Machine-learning estimates, not calculations

With ML-predicted r2SCAN+rVV10, we obtain for Pm-3n W(100) on I4/mcm Co2B(110) an interface separation energy of 5.65 J/m2.
Calculations on P6/mmm TaB2(10-11) on P42/mnm RuO2(110) with ML-predicted r2SCAN+rVV10 yield an interface separation energy of 2.51 J/m2.
Calculations on P4/mcc NbTe4(111) on Im-3m Ta(100) with ML-predicted r2SCAN+rVV10 yield an interface separation energy of 3.1 J/m2.
Calculations on orthorhombic ThSe2 (100)/zircon-type HfSiO4 (110) with ML-predicted r2SCAN+rVV10 yield an interface separation energy of 0.8 J/m2.
Calculations on trigonal ZrTe2 (0001)/hexagonal PdTe (0001) with ML-predicted r2SCAN+rVV10 yield an interface separation energy of 1.22 J/m2.
With ML-predicted r2SCAN+rVV10, we obtain for orthorhombic MoGe2 (001)/cubic ScSb (100) an interface separation energy of 1.78 J/m2.
With ML-predicted r2SCAN+rVV10, we obtain for hexagonal YCu5 (0001)/trigonal SrZn2As2 (0001) (remark: this method failed a lab check: work of separation) an interface separation energy of 1.85 J/m2.
With ML-predicted r2SCAN+rVV10, we obtain for Pm-3n Mo3Si(110) on Pm-3m SmRh(110) an interface separation energy of 3.9 J/m2.
Calculations on cubic Na2S (110)/monoclinic ZrS3 (001) with ML-predicted r2SCAN+rVV10 yield an interface separation energy of 0.33 J/m2.
Calculations on cubic BaMoO3 (111)/trigonal AlPO4 (0001) with ML-predicted r2SCAN+rVV10 (remark: this method failed a lab check: work of separation) yield an interface separation energy of 2.27 J/m2.
With ML-predicted r2SCAN+rVV10, we obtain for R-3m PtCoO2(0001) on Pnma IrSi(101) an interface separation energy of 5.42 J/m2.
Calculations on cubic C (111)/tetragonal MnF2 (100) with ML-predicted r2SCAN+rVV10 yield an interface separation energy of 0.96 J/m2.